Estimates for ideal, clean interfaces

{"compound": "CuGaSe2 (101)/SiSe2 (010) interface", "method": "ML-estimated r2SCAN+rVV10", "work of separation [J/m²]": 0.37}
{"compound": "ZrSi (001)/β-MoTe2 (001) interface", "method": "ML-estimated r2SCAN+rVV10", "work of separation [J/m²]": 0.98}
{"compound": "Sr (111)–TiSi (110) (FeB type) interface", "method": "ML-estimated r2SCAN+rVV10", "remark": "this method has passed no lab check, and failed one on pairs that react", "work of separation [J/m²]": 1.68}
{"compound": "Nb (110)/Th (110) interface", "method": "ML-estimated r2SCAN+rVV10", "work of separation [J/m²]": 2.86}
{"compound": "Pnma Ni2Si(001) on Pnnm Zr2Se(110)", "method": "ML-estimated r2SCAN+rVV10", "work of separation [J/m²]": 3.88}
{"compound": "Ag3Sn (100)/CuAl2 (101) interface", "method": "ML-estimated r2SCAN+rVV10", "work of separation [J/m²]": 1.85}
{"compound": "F-43m ZnTe(110) on Cc Cu2SiS3(010)", "method": "ML-estimated r2SCAN+rVV10", "work of separation [J/m²]": 0.21}
{"compound": "ScB12 (100)/cubic C (100) interface", "method": "ML-estimated r2SCAN+rVV10", "remark": "this method failed a lab check: work of separation", "work of separation [J/m²]": 5.53}
{"compound": "LiPd (10-11)/YbIn (110) interface", "method": "ML-estimated r2SCAN+rVV10", "work of separation [J/m²]": 2.11}
{"compound": "Pt2Si3 (10-10)/hexagonal Co (10-11) interface", "method": "ML-estimated r2SCAN+rVV10", "work of separation [J/m²]": 3.67}
{"compound": "Be (10-10)/SrO (100) interface", "method": "ML-estimated r2SCAN+rVV10", "remark": "this method failed a lab check: work of separation", "work of separation [J/m²]": 1.62}
{"compound": "I-4 Zr3Te(100) on Pm-3m HfRu(100)", "method": "ML-estimated r2SCAN+rVV10", "work of separation [J/m²]": 4.37}
{"compound": "Im-3m Li(110) on Pm-3m Ni3Si(100)", "method": "ML-estimated r2SCAN+rVV10", "work of separation [J/m²]": 2.55}
{"compound": "Cd(0001) on NbN(001) (rock salt structure)", "method": "ML-estimated r2SCAN+rVV10", "remark": "this method has passed no lab check, and failed one on pairs that react", "work of separation [J/m²]": 1.11}
{"compound": "P21/c SrNb2O6(101) on Pnma TaVO5(100)", "method": "ML-estimated r2SCAN+rVV10", "work of separation [J/m²]": 0.56}
{"compound": "LaRu2 (111)/Ti5Al2C3 (0001) interface", "method": "ML-estimated r2SCAN+rVV10", "work of separation [J/m²]": 3.01}